Formula  Symmetry  Method  Predicted band gap [eV]
GeS₂ (germanium disulphide)  I4/m, no. 87  ML-r²SCAN+rVV10  2.49
SnZr₂Mg  Cmcm, no. 63  ML-r2SCAN  0.00